Compound; Space group; Case; Functional; Remark; Result
YGdO2Se; P3m1; neutral V_{O}, O-rich; ML-DFT-r2SCAN; -; defect formation energy 6.7 eV
HfGeO4 (001)/c-BN (100) junction; -; -; ML-r2SCAN+rVV10 with HSE06 band edges; -; E_v(HfGeO4) - E_v(BN) -2.5 eV
a-(Ga2O3)0.86(In2O3)0.14; -; -; ML-r2SCAN+rVV10; a learned potential made the glass; mass density 5.5 g cm⁻³
orthorhombic BaTiO3 (010)/ZnPtF6 (01-12) junction; -; -; ML-r2SCAN+rVV10 with HSE06 band edges; -; E_v(BaTiO3) - E_v(ZnPtF6) 1.2 eV
Ga2As2Te5; C2/m; -; ML-r2SCAN+rVV10; -; incompressibility 27 GPa
Ge0.875Sn0.125/Si0.71875Ge0.28125 interface (substrate: Ge(110)); -; -; ML-HSE06 + SOC; this method failed a lab check; E_v(Ge0.875Sn0.125) - E_v(Si0.71875Ge0.28125) 0.7 eV
two-layer TaTcTe4 slab; -; -; ML-r2SCAN+rVV10; this method failed a lab check; W_sep 0.35 J m⁻²
YS/Si (110) contact; -; -; ML-DFT-r2SCAN; -; interfacial energy γ 0.8 J m⁻²
BeAu/InGaAs2 (001) contact; -; -; ML-r2SCAN with HSE06 band edges; this method failed a lab check; barrier height Φ_Bn 0.0 eV
VIn3; Pm-3m; (111) surface; ML-DFT-r2SCAN; -; work function Φ 4.2 eV
TiZnSb2O6 (11-1) surface; P1; -; an ML model of the study of adsorption in HSE06 (starting from r2SCAN+rVV10's structures); -; CO adsorption energy (HSE06) -0.3 eV
a-SiO2/a-HfO2 heterostructure with a ternary oxide interlayer of 75 cation% In and 25 cation% Al; -; -; ML-DFT-r2SCAN; "a learned potential made the glass; this method failed a lab check; the HfO2 is largely crystalline"; threshold voltage shift -0.10 V
Ba0.5Sr0.5HfO3/SrTiO3 interface (substrate: BiYO3(001)); -; -; an ML model of a dielectric-dependent hybrid + SOC; this method failed a lab check; E_v(Ba0.5Sr0.5HfO3) - E_v(SrTiO3) -0.8 eV
nickel aluminate; R-3; -; ML-r2SCAN0; without LO-TO splitting; highest optical phonon frequency at Γ 883 1/cm
BaRbGeFS2; P-1; -; ML-DFT-HSE06; -; estimated E_gap 3.0 eV
a-(Al2O3)0.504(MgO)0.316(SiO2)0.18; -; -; an ML model of a learned potential; -; mass density 2.8 g cm⁻³